Ag₅GaMn₄ in C2/m | ML-DFT (r2SCAN) | shear modulus: 33.8 GPa
Rh₂YCaC in Imm2 | ML-DFT (r2SCAN) | shear modulus: 41.0 GPa
Mo₄Al₂O₉ in C2/m | ML-r2SCAN+U | shear modulus: 77 GPa
Nd2Mg4Al9Pt9 in R-3m | ML-DFT (r2SCAN) | shear modulus: 60 GPa
C6H14N8O10S in C2/c | ML-r2SCAN+rVV10 | shear modulus: 9.3 GPa
Tb15Ho5Bi4Te20 in C2/m | ML-r2SCAN+rVV10 | shear modulus: 32.2 GPa
PbSr₆O₈ in Fm-3m | ML-r2SCAN+U | shear modulus: 51 GPa
Ca₁₂Ge₄BrCl₇ in C2 | ML-r2SCAN+rVV10 | shear modulus: 20.0 GPa
In3Te in R-3m | ML-r2SCAN+rVV10 | shear modulus: 17.1 GPa
SnRu₅Sc₄ in P4/mmm | ML-DFT (r2SCAN) | shear modulus: 71 GPa
Ga₂Zn₃Te₄ in I4₁/amd | ML-r2SCAN+rVV10 | shear modulus: 24.3 GPa
BiY₂N in P4/nmm | ML-DFT (r2SCAN) | shear modulus: 34.6 GPa